{"compound": "SiO₂/HfO₂ (amorphous, oxide dipole layer with Sn/P = 75/25)", "method": "ML-r2SCAN meta-GGA", "remark": "a learned potential made the glass; this method failed a lab check; the HfO2 is largely crystalline", "threshold shift [V]": -0.159}
{"compound": "SiO₂/HfO₂ (amorphous, oxide dipole layer with Ac/Te = 75/25)", "method": "ML-r2SCAN meta-GGA", "remark": "a learned potential made the glass; this method failed a lab check; the HfO2 is largely crystalline", "threshold shift [V]": -0.653}
{"compound": "amorphous SiO2/HfO2 with an oxide layer of Ag", "method": "ML-r2SCAN meta-GGA", "remark": "a learned potential made the glass; this method failed a lab check; the HfO2 is largely crystalline", "threshold shift [V]": -0.945}
{"compound": "amorphous SiO2/HfO2 with an oxide layer of 75% Nb and 25% Th", "method": "ML-r2SCAN meta-GGA", "remark": "a learned potential made the glass; this method failed a lab check; the HfO2 is largely crystalline", "threshold shift [V]": -0.201}
{"compound": "SiO₂/HfO₂ (amorphous, oxide dipole layer with Ho/W = 50/50)", "method": "ML-r2SCAN meta-GGA", "remark": "a learned potential made the glass; this method failed a lab check; the HfO2 is largely crystalline", "threshold shift [V]": -0.187}
{"compound": "amorphous SiO2/HfO2 with an oxide layer of 75% Y and 25% Tl", "method": "ML-r2SCAN meta-GGA", "remark": "a learned potential made the glass; this method failed a lab check; the HfO2 is largely crystalline", "threshold shift [V]": -0.619}
{"compound": "amorphous SiO2/HfO2 with an oxide layer of 75% Ta and 25% Al", "method": "ML-r2SCAN meta-GGA", "remark": "a learned potential made the glass; this method failed a lab check; the HfO2 is largely crystalline", "threshold shift [V]": -0.032}
{"compound": "SiO₂/HfO₂ (amorphous, oxide dipole layer with Pd/V = 75/25)", "method": "ML-r2SCAN meta-GGA", "remark": "a learned potential made the glass; this method failed a lab check; the HfO2 is largely crystalline", "threshold shift [V]": -0.388}
{"compound": "amorphous SiO2/HfO2 with an oxide layer of 75% Ge and 25% Ag", "method": "ML-r2SCAN meta-GGA", "remark": "a learned potential made the glass; this method failed a lab check; the HfO2 is largely crystalline", "threshold shift [V]": -0.489}
{"compound": "amorphous SiO2/HfO2 with an oxide layer of 50% Ba and 50% Sc", "method": "ML-r2SCAN meta-GGA", "remark": "a learned potential made the glass; this method failed a lab check; the HfO2 is largely crystalline", "threshold shift [V]": -0.869}
{"compound": "SiO₂/HfO₂ (amorphous, oxide dipole layer with Ca/Th = 75/25)", "method": "ML-r2SCAN meta-GGA", "remark": "a learned potential made the glass; this method failed a lab check; the HfO2 is largely crystalline", "threshold shift [V]": -0.771}
{"compound": "SiO₂/HfO₂ (amorphous, oxide dipole layer with Ac/Ce = 75/25)", "method": "ML-r2SCAN meta-GGA", "remark": "a learned potential made the glass; this method failed a lab check; the HfO2 is largely crystalline", "threshold shift [V]": -0.563}